Estimated by a model fitted to DFT

| Crystal | Symmetry | Case | Functional | Result |
|---|---|---|---|---|
| zinc-blende CSi | - | complex of a Cd-on-C substitution and an interstitial vanadium atom | estimated DFT-HSE06 | complex binding energy for Cd$_\text{C}^{1-}$ + vanadium$_\text{i}^{2+}$ -> (Cd$_\text{C}$–vanadium$_\text{i}$)$^{1+}$ (> 0 is attractive) 2.9 eV |
| 2H-WS2 | P63/mmc | K on W's site next to interstitial Cl | estimated DFT-HSE06 | complex binding energy for Fermi energy at the conduction band edge (> 0 is attractive) 1.01 eV |
| monoclinic HfO$_2$ | #14 | Re$_\text{Hf}$-Y$_\text{Hf}$ pair | ML-estimated DFT-HSE06 | complex binding energy for Re$_\text{Hf}^{2+}$ + Y$_\text{Hf}^{1-}$ -> (Re$_\text{Hf}$–Y$_\text{Hf}$)$^{1+}$ (> 0 is attractive) 0.56 eV |
| β-Ga2O3 | C2/m | Ca on Ga's site next to a vacancy of Ga | ML-DFT-HSE06 | complex binding energy for Ca$_\text{Ga}^{1+}$ + Vac$_\text{Ga}^{1+}$ -> (Ca$_\text{Ga}$–Vac$_\text{Ga}$)$^{2+}$ (> 0 is attractive) 1.71 eV |
| wurtzite AlN | - | Y$_\text{Al}$-K$_\text{i}$ pair | surrogate DFT-HSE06 | complex binding energy for Fermi energy at the conduction band edge (> 0 is attractive) 0.59 eV |
| rock-salt MgO | - | K$_\text{i}$-K$_\text{i}$ pair | ML-estimated DFT-HSE06 | complex binding energy for K$_\text{i}^{1+}$ + K$_\text{i}^{1+}$ + 2 e⁻ -> (K$_\text{i}$–K$_\text{i}$)$^{0}$ (> 0 is attractive) -0.23 eV |
| HfZrO4 | Pc | N on O's site next to Na on Zr's site, an ordered alloy | ML-DFT-HSE06 | complex binding energy for N$_\text{O}^{3+}$ + Na$_\text{Zr}^{3-}$ -> (N$_\text{O}$–Na$_\text{Zr}$)$^{0}$ (> 0 is attractive) 2.55 eV |
| rhombohedral perovskite AlLaO$_3$ | - | F$_\text{O}$-P$_\text{O}$ pair | surrogate DFT-HSE06 | complex binding energy for Fermi energy at the valence band edge (> 0 is attractive) -0.89 eV |
| antiferrodistortive O$_3$SrTi | - | Sn$_\text{Ti}$-Vac$_\text{Sr}$ pair | ML-estimated DFT-HSE06 | complex binding energy for Sn$_\text{Ti}^{0}$ + Vac$_\text{Sr}^{0}$ -> (Sn$_\text{Ti}$–Vac$_\text{Sr}$)$^{0}$ (> 0 is attractive) -0.01 eV |
| anatase TiO2 | I41/amd | Ta on Ti's site next to Zn on Ti's site | estimated DFT-HSE06 | complex binding energy for Ta$_\text{Ti}^{1+}$ + Zn$_\text{Ti}^{2-}$ -> (Ta$_\text{Ti}$–Zn$_\text{Ti}$)$^{1-}$ (> 0 is attractive) 0.27 eV |
| zinc-blende InP | - | As$_\text{In}$-As$_\text{In}$ pair | ML-DFT-HSE06 | complex binding energy for As$_\text{In}^{0}$ + As$_\text{In}^{0}$ -> (As$_\text{In}$–As$_\text{In}$)$^{0}$ (> 0 is attractive) 0.36 eV |
| InGaZnO4 | P2/m | Mg on In's site next to Sn on Zn's site, an ordered alloy | ML-estimated DFT-HSE06 | complex binding energy for neutral pair from neutral constituents (> 0 is attractive) 3.17 eV |